Surrogate-model predictions

{"compound": "cubic CaF2(110)/half-Heusler YNiSb(110) interface", "method": "estimated r2SCAN+rVV10", "work of separation W_sep [J m⁻²]": 0.9}
{"compound": "rhombohedral Sb(0001)/D03 LaMg3(100) interface", "method": "estimated r2SCAN+rVV10", "work of separation W_sep [J m⁻²]": 1.5}